Rough figures, taken from calculations and perturbed at random.

When Al on Sn's site in rutile SnO2 (P42/mnm) is treated with approximate PBE0, the transition level above valence band (+1/0) is about 0.88 eV.
The value we adopt for the approximate hybrid DFT (HSE06) binding energy (positive if they attract) (between neutral defects) of S on Ge's site next to Si on Ge's site in diamond-cubic Ge (Fd-3m) is 0.2 eV.
With exchange and correlation described by approximate DFT (r2SCAN), the shift of the band offsets (In0.5Ga0.5P less GaAs) for Ga- or In-site B at the In0.5Ga0.5P-on-GaAs(001) interface (impurity sheet density 1.56×10¹⁴ cm⁻²) is 0.0 eV.
The approximate r2SCAN+rVV10 with HSE06 band edges data give the hole barrier from the lower sheet into the upper for a bilayer with GeI2 on top of GaS (remark: this method failed a lab check: barrier for holes) as -0.76 eV.
When a bilayer with MoSTe on top of HfSeS (remark: unreliable, as it has next to no gap) is treated with approximate r2SCAN+rVV10 with HSE06 band edges, the electron barrier from the lower sheet into the upper is 0.80 eV.
The approximate DFT (r2SCAN) number for the lowest energy found relative to the nearest pair (charge -4, 5.37 Å apart) of Ca on La's site next to a vacancy of La in rhombohedral LaAlO3 (R-3c) (remark: Ca_La–v_La(-4) may not be converged) is about -0.5 eV.
We consider SiGe (Ge content 56.25%)/Si, (110) orientation, at the in-plane lattice constant of Si, for which the approximate HSE06 with spin–orbit coupling hole barrier from the first layer into the second is 0.55 eV.
If you need the electron barrier for AgMg(110)/SnO2(110), approximate r2SCAN+rVV10 with HSE06 band edges gives -1.08 eV.
The approximate r2SCAN+rVV10 with HSE06 band edges functional places the valence offset (film less substrate) for a Pca2_1 ZrO2(110)/Fm-3m GeTe(110) heterostructure at about -3.84 eV.
For the segregation energy per defect for a Σ13(510) Mo grain boundary with C substituted at the tight site, the approximate DFT (r2SCAN) value is -1.41 eV.
The approximate DFT (r2SCAN) functional places the vacancy formation energy for Al migration by the vacancy mechanism in W (Im-3m, bcc, on W's site, paired with a vacancy of W) at about 3.32 eV.
With the approximate DFT (r2SCAN) functional, the transition level above valence band (+1/0) for Mg on B's site next to O on N's site in h-BN (P63/mmc) works out to about 0.52 eV.
In this work, the valence offset (film less substrate) for a Pbca ZnSb(100)/R-3 BiI3(01-12) heterostructure at the approximate r2SCAN+rVV10 with HSE06 band edges level is about 1.84 eV.
The entry for Cd0.625Mg0.375Te/CdSe0.25Te0.75 on CdTe(001) records the approximate HSE06 with spin–orbit coupling hole barrier from the first layer into the second as about -0.15 eV.
The binding energy (positive if they attract) (between neutral defects) for a N–Cl defect pair (N_O–Cl_O) in monoclinic ZrO2, according to approximate hybrid DFT (HSE06), is about 4.05 eV.
With approximate r2SCAN+rVV10 with HSE06 band edges, the electron barrier from the lower sheet into the upper for a bilayer with SrFI on top of HfSe2 is about 3.45 eV.
